Estimates for ideal, clean interfaces

formula, method, remark, result
I4/mmm Mn2Au(001) on Pm-3m LaPd3(100), ML-estimated r²SCAN+rVV10, -, separation work 3.41 J m⁻²
P63/mmc VP(10-10) on P63mc AlN(10-10), ML-estimated r²SCAN+rVV10, this method failed a lab check: work of separation, separation work 1.26 J m⁻²
Pm-3m YbPd(110) on P4/mmm MnGa(001), ML-estimated r²SCAN+rVV10, -, separation work 2.59 J m⁻²
tetragonal AlInP2(100) [zincblende (110)]/spinel ZnAl2S4(110) junction, ML-estimated r²SCAN+rVV10, -, separation work 0.75 J m⁻²
Im-3m Na(110) on I41md NbAs(101), ML-estimated r²SCAN+rVV10, -, separation work 1.53 J m⁻²
fcc Pd(100)/rhombohedral Pd20Te7(01-12) junction, ML-estimated r²SCAN+rVV10, -, separation work 2.84 J m⁻²
fcc Cu(100)/cubic PbTe(110) junction, ML-estimated r²SCAN+rVV10, this method failed a lab check: work of separation, separation work 1.28 J m⁻²
tetragonal NbP(103)/cubic ZrB12(110) junction, ML-estimated r²SCAN+rVV10, -, separation work 2.7 J m⁻²
P63/mmc Os(0001) on F-43m BeSe(110), ML-estimated r²SCAN+rVV10, this method failed a lab check: work of separation, separation work 1.67 J m⁻²
MAX-phase Ti2AlN(0001)/cubic ZnGa2O4(111) junction, ML-estimated r²SCAN+rVV10, this method failed a lab check: work of separation, separation work 3.71 J m⁻²
orthorhombic RuP2(010)/monoclinic BiO2(100) junction, ML-estimated r²SCAN+rVV10, -, separation work 1.62 J m⁻²
orthorhombic SrBi2Ta2O9(100)/orthorhombic CaTiO3(100) junction, ML-estimated r²SCAN+rVV10, -, separation work 1.24 J m⁻²
Fm-3m Ac(100) on F-43m ZnSe(100), ML-estimated r²SCAN+rVV10, this method failed a lab check: work of separation, separation work 2.18 J m⁻²
CsCl-type TlCl(110)/zinc-blende AlSb(110) junction, ML-estimated r²SCAN+rVV10, -, separation work 0.38 J m⁻²
Pm-3m TmAu(110) on P-3m1 La2O3(0001), ML-estimated r²SCAN+rVV10, this method failed a lab check: work of separation, separation work 1.56 J m⁻²
fcc Co(110)/tetragonal KAgO(110) junction, ML-estimated r²SCAN+rVV10, this method failed a lab check: work of separation, separation work 1.44 J m⁻²
monoclinic TaSb2(001)/hexagonal Cd(0001) junction, ML-estimated r²SCAN+rVV10, -, separation work 1.72 J m⁻²
I4/mmm TiAl3(101) on P-3m1 Zr5Te6(10-10), ML-estimated r²SCAN+rVV10, -, separation work 1.88 J m⁻²
Pm-3m LuPd(110) on Pm-3m Ni3Ge(110), ML-estimated r²SCAN+rVV10, -, separation work 4.4 J m⁻²
Fm-3m PtIn2(111) on Fm-3m CaF2(111), ML-estimated r²SCAN+rVV10, this method failed a lab check: work of separation, separation work 0.33 J m⁻²
orthorhombic InS(010)/β-KBiS2(10-14) junction, ML-estimated r²SCAN+rVV10, -, separation work 0.91 J m⁻²
orthorhombic Ag3PS4(010)/hexagonal ZnS(10-10) [4H polytype] junction, ML-estimated r²SCAN+rVV10, -, separation work 0.51 J m⁻²
cubic Na2Se(111)/cubic CdS(100) junction, ML-estimated r²SCAN+rVV10, -, separation work 0.75 J m⁻²
cubic PdCu3(110)/tetragonal BaWO4(101) junction, ML-estimated r²SCAN+rVV10, this method failed a lab check: work of separation, separation work 0.79 J m⁻²
P4/mmm NbIr(110) on P63/mmc WS2(0001), ML-estimated r²SCAN+rVV10, this method failed a lab check: work of separation, separation work 1.6 J m⁻²
Pm-3m NbIr3(100) on P4mm BaTiO3(100), ML-estimated r²SCAN+rVV10, this method failed a lab check: work of separation, separation work 3.65 J m⁻²
CoAl(110) on TaC(001) (rock salt structure), ML-estimated r²SCAN+rVV10, "this method has passed no lab check, and failed one on pairs that react", ideal work of separation (W_sep) 2.84 J m⁻²
cubic YPd3(111)/paraelectric BaAl2O4(0001) junction, ML-estimated r²SCAN+rVV10, this method failed a lab check: work of separation, separation work 1.74 J m⁻²
fcc Pd(111)/Pu2C3-type Y2C3(110) junction, ML-estimated r²SCAN+rVV10, -, separation work 3.36 J m⁻²
Cu(111) on TaB(111) (CrB structure), ML-estimated r²SCAN+rVV10, "this method has passed no lab check, and failed one on pairs that react", ideal work of separation (W_sep) 3.65 J m⁻²
bcc Li(110)/orthorhombic CaTi2O4(001) junction, ML-estimated r²SCAN+rVV10, -, separation work 1.29 J m⁻²
α-V3S(110)/antifluorite Mg2Si(111) junction, ML-estimated r²SCAN+rVV10, this method failed a lab check: work of separation, separation work 1.49 J m⁻²